# Estimates from a network trained on simulations for known or invented materials

Q: What does ML-r2SCAN+rVV10 give for a-As16Ge59Se25 (remark: a learned potential made the glass)?
A: The Young's modulus is 48.9 GPa.